Rough figures, taken from calculations and perturbed at random.

This section concerns the Sr$_{\mathrm{Hf}}$–Li$_{\mathrm{i}}$ pair in baddeleyite-type HfO$_2$ (remark: the host may rearrange around Sr_Hf(0)), whose binding energy (energy cost of separating the pair) for neutral defects in approximate HSE06 is 4.71 eV.
The approximate HSE06 prediction for the binding energy (energy cost of separating the pair) for neutral defects of the Mg$_{\mathrm{Si}}$–Mg$_{\mathrm{Si}}$ pair in beta-Si$_3$N$_4$ (remark: the host may rearrange around Mg_Si–Mg_Si(0)) is 1.7 eV.
System: Zn in place of Ga or In at the interface of In0.25Ga0.75N on GaN(0001) (2.85×10¹⁴ per cm²); functional: approximate HSE06; impurity segregation energy (interface minus bulk GaN): about -0.12 eV.
Result for Au migration by the vacancy mechanism in Al (Fm-3m, fcc, on Al's site, paired with a vacancy of Al), approximate r²SCAN level, diffusion activation energy: 1.0 eV.
The table lists the approximate r²SCAN rigid work of separation for the crystalline NbZrC$_2$–a-Al$_2$O$_3$ interface, with 4.5 interfacial O atoms per nm² (remark: a learned potential made the glass) as 2.7 J m-2.
For FeRh(110) [Pm-3m]/Ni$_3$Si(110) [Pm-3m], the approximate r2SCAN+rVV10 work per unit area to separate the interface into two free surfaces is about 4.84 J m-2.
Applied to P on Si's site next to interstitial H in HfSiO4 (I41/amd) (remark: some electrons of P_Si–H_i(-4) may be the host's own), approximate HSE06 gives the charge-state transition level (-2/-4) under the CBM as about 0.07 eV.
The approximate HSE06 functional places the charge-state transition level (-2/-3) under the CBM for the Be$_{\mathrm{Ga}}$–V$_{\mathrm{In}}$ pair in CuAu-I ordered In$_{0.5}$Ga$_{0.5}$As (P-4m2, chemically ordered alloy) (remark: Be_Ga–v_In(-3) can rearrange into a lower defect; Be_Ga–v_In can rearrange into a lower defect; at or just beyond a band edge in HSE06) at 0.18 eV.
Approximate r²SCAN puts the binding energy (energy cost of separating the pair) for S$_{\mathrm{Ge}}$ (q = 0) + F$_{\mathrm{i}}$ (q = -1) ⇌ (S$_{\mathrm{Ge}}$–F$_{\mathrm{i}}$) (q = -1) for S on Ge's site next to interstitial F in diamond-cubic Ge (Fd-3m) at about 0.71 eV.
The predicted barrier to migration along the (0 0 1) plane for V$_{\mathrm{Se}}$-mediated Cl$_{\mathrm{Se}}$ diffusion in bulk 2H-WSe$_2$ (charge state +1), using approximate r²SCAN, is about 3.1 eV.
